Provenance: each value below was estimated by a machine-learned model emulating the named method, and none was calculated or measured. Some random noise has been added.

Here the interfacial segregation energy for an extra Ag atom between lattice sites at an interface site in the RhTe2/Ge(110) stack (remark: an idealized interface) is given by estimated r2SCAN as about -1.4 eV.
Result for a single S atom replacing Ge immediately neighbouring a substitutional As atom in Ge, estimated HSE06 level, neutral complex binding energy: about 1.3 eV.
If you need the pair binding energy (neutral charge states, negative if unbound) for a single Ni atom replacing Ge as a nearest neighbour of the Al-on-Ge substitution in SiGe, estimated HSE06 gives about 0.02 eV.
The relaxed separation work that estimated r2SCAN+rVV10 assigns to ZrO2(110) (polar orthorhombic hafnia structure) coated with Au(111), with 1.2e15 atoms/cm² of O at the boundary (remark: this method failed a lab check: a work of adhesion's change between two substrates) is 1.03 J/m2.
Q: What is the estimated r2SCAN segregation energy (negative when the best interface site is more stable than a site inside the semiconductor) for substitutional C on the Ge site located at the Ge(110)/HfSi2 boundary (remark: an idealized interface)? A: -1.1 eV.
For the segregation energy for the Sn-on-Si substitution at the interface of SiGe(110) with an overlayer of PdSi (MnP type) (remark: an idealized interface), the estimated r2SCAN value is -0.42 eV.
Method: estimated HSE06; property: binding energy; structure: the Au adatom paired with Sb substituting for Se at nearest-neighbour distance in monolayer WSe2 (remark: all defects neutral); value: 1.2 eV.
Property: relaxed separation work (lower of the values for leaving the impurity on the film or on the substrate); system: Co(0001) deposited over an amount of H equivalent to 0.12 ML on Y2SiO5(-111) (X2 oxyorthosilicate structure) (remark: this method failed a lab check: a work of adhesion's change between two substrates); estimated r2SCAN+rVV10 value: 1.10 J/m2.
The short answer is that the estimated r2SCAN interfacial segregation energy for interstitial B at the interface between ScGe (CrB type) and Ge(111) (remark: an idealized interface) is -2.57 eV.
The estimated HSE06 functional places the pair binding energy for a complex of F at a site normally held by Ge and interstitial Ta at nearest-neighbour separation in SiGe, ordered as zinc blende (the real alloy is random) (remark: all defects neutral) at 2.81 eV.
Question: For the nearest-neighbour pair of a single Mn interstitial and a single Mn interstitial in GaP (F-43m), what is the neutral binding energy (referenced to the two isolated neutral defects, positive if pairing is favoured) in estimated HSE06? Answer: 2.6 eV.
Note on the Mg2V cluster in Si with the W_i defect attached: neutral-interstitial binding energy with estimated HSE06 is 3.0 eV.
